Machine-learning estimates, not calculations

ML-estimated r2SCAN+rVV10 gives PrOCl(001) on KSnAs(101̄0) an ideal work of separation of 0.35 J/m².

ML-estimated r2SCAN+rVV10 gives Hf(0001) on TiGe₂(001) an ideal work of separation of 3.75 J/m².

ML-estimated r2SCAN+rVV10 gives K(110) on WC-ended W2C(110) (ζ-Fe2N structure) (remark: this method has passed no lab check, and failed one on pairs that react) an ideal work of separation of 1.28 J/m².

ML-estimated r2SCAN+rVV10 gives Fm-3m Ir(110) on P21/c Ba2TiO4(10-1) (remark: this method failed a lab check: work of separation) an ideal work of separation of 1.62 J/m².

ML-estimated r2SCAN+rVV10 gives A15 W(100) on Co₂Si(100) an ideal work of separation of 6 J/m².

ML-estimated r2SCAN+rVV10 predicts that Mg₂GeO₄(111) on InGaO₃(0001) has an ideal work of separation of 2.71 J/m².

ML-estimated r2SCAN+rVV10 predicts that Ccce AuSn4(010) on F-43m ScPtSb(110) (remark: this method failed a lab check: work of separation) has an ideal work of separation of 1.38 J/m².

ML-estimated r2SCAN+rVV10 gives Fm-3m Co2FeAl(110) on R-3m CaCN2(11-20) (remark: this method failed a lab check: work of separation) an ideal work of separation of 0.82 J/m².

ML-estimated r2SCAN+rVV10 gives Pbcn W2C(111) on Fm-3m TbN(100) (remark: this method failed a lab check: work of separation) an ideal work of separation of 3.18 J/m².

ML-estimated r2SCAN+rVV10 gives Pnma NiGe(001) on P63/mmc Sr(0001) an ideal work of separation of 2.01 J/m².

ML-estimated r2SCAN+rVV10 predicts that Pnma HfSi(210) on Fm-3m NdTe(100) has an ideal work of separation of 1.31 J/m².

ML-estimated r2SCAN+rVV10 gives HfC(100) on YRh₂(100) an ideal work of separation of 2.74 J/m².